## AuInSe2 (space group I-42m)
ML-DD-r2SCANH with spin-orbit coupling results
estimated band gap: 2.57 eV

## MgZnTeS (space group R3m)
ML-GW (G0W0 from r2SCAN) results
estimated band gap: 3.00 eV

## Sr8Cd8OTe8Se7 (space group P1)
ML-DD-r2SCANH with spin-orbit coupling results
estimated band gap: 2.25 eV

## LaZnPb (space group P6_3mc)
ML-HSE06 results
estimated band gap: 0.00 eV

## K2CdO2 (space group R-3m)
ML-HSE06 results
estimated band gap: 2.79 eV

## DyBa(SeO3)2Cl (space group P-1)
ML-HSE06 results
remark: 4f levels left out
estimated band gap: 5.52 eV

## Sr2CaWO6 (space group C2/m)
ML-HSE06 results
estimated band gap: 4.51 eV

## NaTlHgBr6 (space group P312)
ML-HSE06 results
estimated band gap: 2.11 eV

## C12H22BN (space group Pc)
ML-HSE06 results
estimated band gap: 5.67 eV

## RbGdF4 (space group P4/nbm)
ML-HSE06 results
estimated band gap: 8.76 eV

## Sm3Sc3AlGaO12 (space group P2_1/m)
ML-HSE06 results
remark: 4f levels left out
estimated band gap: 5.80 eV

## NaScSe2 (space group R-3m)
ML-HSE06 results
estimated band gap: 2.20 eV